U3Rh4Ge4(1 2 1) surface (space group #71)
functional: ML-r2SCAN meta-GGA
adsorption energy of H2O by r2SCAN: -0.77 eV

Hf2SiC(10-10) surface (space group #194)
functional: ML-r2SCAN meta-GGA
adsorption energy of O by r2SCAN: -2.21 eV

PrC2P2 (space group I4/mmm), (110) surface
functional: ML-RPBE
adsorption energy of N by RPBE: 0.23 eV

NiPdO3(1 0 1) surface (space group #73)
functional: ML-r2SCAN meta-GGA
adsorption energy of H by r2SCAN: -1.79 eV

HfO (space group P-62m), (10-11) surface
functional: ML-RPBE
adsorption energy of H by RPBE: -0.76 eV

Ca9Ni3B5(11-20) surface (space group #189)
functional: ML-RPBE
adsorption energy of C by RPBE: 2.27 eV

Zr6PdSb2(11-21) surface (space group #189)
functional: an ML model of the study of adsorption in HSE06+D4 (starting from r2SCAN's structures)
adsorption energy of H by HSE06+D4: -1.54 eV

CaIr2Sn2Ti2(20-25) surface (space group #166)
functional: ML-RPBE
adsorption energy of COOH by RPBE: -1.63 eV

Hf4Cu2AsP(0 0 1) surface (space group #6)
functional: ML-RPBE
adsorption energy of H by RPBE: -0.75 eV

TiS2Ga3(1 0 3) surface (space group #71)
functional: ML-r2SCAN meta-GGA
adsorption energy of F by r2SCAN: -1.27 eV

ScNi7Se12(1 1 0) surface (space group #204)
functional: an ML model of the study of adsorption in HSE06 (starting from r2SCAN's structures)
adsorption energy of OH by HSE06: 0.32 eV

Al4As3P (space group I-42m), (102) surface
functional: an ML model of the study of adsorption in HSE06+D4 (starting from r2SCAN+rVV10's structures)
adsorption energy of O by HSE06+D4: 0.30 eV

Ca3LaAl4Ag2(1 1 0) surface (space group #225)
functional: ML-RPBE
adsorption energy of O by RPBE: -2.44 eV

Ir2PdGe4(10-11) surface (space group #166)
functional: ML-BEEF-vdW, on RPBE's structures
adsorption energy of CO by BEEF-vdW: -1.18 eV

Ba2Ge7O16(10-11) surface (space group #148)
functional: an ML model of the study of adsorption in HSE06 (starting from r2SCAN's structures)
adsorption energy of HCOO by HSE06: -0.16 eV

Co4IrPt4(1 0 0) surface (space group #65)
functional: ML-r2SCAN meta-GGA
adsorption energy of O by r2SCAN: 0.53 eV

Dy3Cu6Sn5(1 3 0) surface (space group #71)
functional: an ML model of the study of adsorption in HSE06+D4 (starting from r2SCAN's structures)
adsorption energy of N by HSE06+D4: -0.70 eV

SrRuIrAs2 (space group I-4m2), (118) surface
functional: ML-RPBE
adsorption energy of OH by RPBE: -0.71 eV

BiZr(10-11) surface (space group #187)
functional: ML-BEEF-vdW, on RPBE's structures
adsorption energy of O by BEEF-vdW: -2.40 eV

YTiSi4Pd6Au6(1 1 2) surface (space group #123)
functional: ML-RPBE
adsorption energy of S by RPBE: -1.41 eV

HfNiSi(0 0 1) surface (space group #62)
functional: ML-RPBE
adsorption energy of O by RPBE: -2.07 eV

La3Pt3Zn(0 1 1) surface (space group #63)
functional: ML-RPBE
adsorption energy of H by RPBE: -0.41 eV

Pd2Ni2Zn (space group I4/mmm), (001) surface
functional: an ML model of the study of adsorption in HSE06 (starting from r2SCAN's structures)
adsorption energy of H by HSE06: -0.31 eV

Be6Co4Mo2IrRh2(1 1 0) surface (space group #127)
functional: ML-RPBE
adsorption energy of OH by RPBE: -0.95 eV